According to ML-r²SCAN+rVV10 with HSE06 band edges, Pm3̄m CsHgF₃(100) covered by Fm3̄m BaF₂(111), lattice match 2 has a valence band lineup (film measured from the substrate) of -2.1 eV.
According to ML-r²SCAN+rVV10 with HSE06 band edges, Fd3̄m Ge(100) covered by Pm3̄m CsBr(110), lattice match 3 has a valence band lineup (film measured from the substrate) of -3.4 eV.
According to ML-r²SCAN+rVV10 with HSE06 band edges, Fm3̄m BaTe(100) covered by R3̄m BaSiF₆(101̄0) has a valence band lineup (film measured from the substrate) of -6.0 eV.
According to ML-r²SCAN+rVV10 with HSE06 band edges, F4̄3m ZnSe(110) covered by Imma Ca₃GeO(121) has a valence band lineup (film measured from the substrate) of 2.1 eV.
According to ML-r²SCAN+rVV10 with HSE06 band edges, I23 Bi₁₂SiO₂₀(100) covered by R3̄m Sr₃P₂O₈(011̄2), lattice match 2 has a valence band lineup (film measured from the substrate) of -0.9 eV.
At the ML-r²SCAN+rVV10 with HSE06 band edges level, Pnma MoO3(100) on P213 FeSi(100) shows a valence band lineup (film measured from the substrate) of -2.1 eV.
According to ML-r²SCAN+rVV10 with HSE06 band edges, P4mm BaTiO₃(100) covered by P6₃/mmc BN(0001) has a valence band lineup (film measured from the substrate) of 0.6 eV.
According to ML-r²SCAN+rVV10 with HSE06 band edges, P6₃mc AlN(101̄0) covered by I4/mmm Cs₂HgO₂(101) has a valence band lineup (film measured from the substrate) of 0.1 eV.
According to ML-r²SCAN+rVV10 with HSE06 band edges, P2/c YTaO4(001) on R-3m Bi2GeTe4(0001) has a valence band lineup (film measured from the substrate) of -3.3 eV.
At the ML-r²SCAN+rVV10 with HSE06 band edges level, R-3 CrCl3(0001) on P42/m La2Pd2O5(100) shows a valence band lineup (film measured from the substrate) of -2.1 eV.
According to ML-r²SCAN+rVV10 with HSE06 band edges, Pnma CaTiO3(010) on C2/c Y2MoO6(100) has a valence band lineup (film measured from the substrate) of -0.4 eV.
According to ML-r²SCAN+rVV10 with HSE06 band edges, Pm3̄m CsAu(100) covered by R3m InGaZnO₄(112̄0) has a valence band lineup (film measured from the substrate) of -1.9 eV.